Task: estimate the ML-r2SCAN+rVV10 result for tetragonal CsMgTeF (P-42m).
Answer: B0 26 GPa

Task: estimate the ML-r2SCAN+rVV10 result for tetragonal Al₂GeSb₂ (I4₁md).
Answer: hole effective mass mh* 0.32 mₑ

Task: estimate the ML-r2SCAN result for the tetragonal ordered Al₀.₂Ga₀.₈N (130) surface (I-4).
Answer: surface energy σ 2.3 J/m²

Q: What does ML-r2SCAN give for Rb9In4As7 (P-1)?
A: The average lattice thermal conductivity κL at 300 K without isotope scattering (Boltzmann transport equation, r2SCAN) is 0.3 W/(m·K).

Q: What does an ML model of a dielectric-dependent hybrid + spin-orbit coupling give for the YInO3/BiY0.5Al0.5O3 heterojunction, coherently strained to (001)-oriented YInO3 (remark: this method failed a lab check)?
A: The ΔEv (YInO₃ relative to BiAl₀.₅Y₀.₅O₃) is -0.4 eV.

Q: What does ML-r2SCAN with HSE06 band edges give for Er on the Ag site in monoclinic RbAg₃S₂ (rubidium silver sulfide) (C2/m) (at the chemical potential limit most favorable to the defect) (remark: further charges may be stable)?
A: The formation energy (EF = Eg/2) is 1.6 eV.

Task: estimate the ML-HSE06 result for CdAl2SnN4 (Pc).
Answer: predicted band gap 2.7 eV

Task: estimate the ML-r2SCAN result for crystalline Ti3AlC4 on amorphous HfO2 (remark: a learned potential made the glass).
Answer: unrelaxed W_sep 3.6 J/m²

Q: What does ML-r2SCAN+rVV10 give for the (0001) facet of rhombohedral Rh₃TlPbTe₂ (rhodium thallium lead telluride) (R-3m)?
A: The E_vac − EF is 4.4 eV.

Task: estimate the ML-r2SCAN result for orthorhombic Na₄Y₇As₃Se₁₆ (Aea2).
Answer: r2SCAN-calculated ε_inf 8.0

Task: estimate the ML-r2SCAN+rVV10 result for the hafnium ditelluride/monolayer molybdenum ditelluride junction.
Answer: unrelaxed work of adhesion 0.3 J/m²

Task: estimate the ML-HSE06 result for the rhombohedral Cs₄Sr₂SnHg₄Te₇S₂ (10-11) surface (R3m) (from the bulk band edges).
Answer: valence band maximum below the vacuum level 4.4 eV